Predictions of a model fitted to DFT for materials that may not exist (not simulated directly):

At the ML-r2SCAN level, CaNa₂Se₂ [P3̄m1, #164] shows an electron band mass of 0.29 m0.

According to ML-r2SCAN+rVV10, SrInF5 [C2/c] has an electron band mass of 0.63 m0.

At the ML-r2SCAN level, Gd₃AmGa₄O₁₂ [Pmn2₁, #31] shows an electron band mass of 15.6 m0.

According to ML-r2SCAN+U, CuBiAlO₄ [P2₁, #4] has an electron band mass of 7.1 m0.

According to ML-r2SCAN+rVV10, Ge₅H₆NO₃Sn [P1, #1] has an electron band mass of 0.96 m0.

According to ML-r2SCAN, MgSiN2 [P41212] has an electron band mass of 0.37 m0.

According to ML-r2SCAN+rVV10, Ba3As2S8 [C2] has an electron band mass of 0.62 m0.

According to ML-r2SCAN+U, LiPuF₆ [R3̄, #148] has an electron band mass of 36 m0.

At the ML-r2SCAN+rVV10 level, ZrSnSiO₆ [Cm, #8] shows an electron band mass of 0.58 m0.

At the ML-r2SCAN+rVV10 level, C₄H₃N₃O₄ [P2₁/c, #14] shows an electron band mass of 5.2 m0.

At the ML-r2SCAN+rVV10 level, B₁₀H₁₆Al₂ [Cc, #9] shows an electron band mass of 1.99 m0.

At the ML-r2SCAN+rVV10 level, C₈H₆Cl₂O [P2₁/c, #14] shows an electron band mass of 5.1 m0.

According to ML-r2SCAN, CdB2Sb2S3O16 [C2/m] has an electron band mass of 2.65 m0.

According to ML-r2SCAN, Li₄NiSn₄O₁₂ [I2₁2₁2₁, #24] has an electron band mass of 6.2 m0.

According to ML-r2SCAN+U+rVV10, Hg₂(CO₃)Cl₂ [P2₁/m, #11] has an electron band mass of 0.51 m0.

At the ML-r2SCAN level, Ca5(PO4)3F [P63/m] shows an electron band mass of 0.54 m0.

According to ML-r2SCAN, Sr₄UON₄ [P1, #1] has an electron band mass of 10.2 m0.

At the ML-r2SCAN level, La₂PdSiO₆ [Pc, #7] shows an electron band mass of 5.0 m0.

At the ML-r2SCAN+rVV10 level, Sr₆AsP₂Cl₃ [P1, #1] shows an electron band mass of 0.47 m0.

At the ML-r2SCAN level, K₂NaScO₃ [Cmme, #67] shows an electron band mass of 0.53 m0.

At the ML-r2SCAN level, KCuF3 [P4/mbm] shows an electron band mass of 3.0 m0.

According to ML-r2SCAN+rVV10, NaSrHgBi [F4̄3m, #216] has an electron band mass of 0.142 m0.

According to ML-r2SCAN, CdTiO₃ [Pmc2₁, #26] has an electron band mass of 1.41 m0.

According to ML-r2SCAN, MgGeWO₆ [P3̄1c, #163] has an electron band mass of 1.03 m0.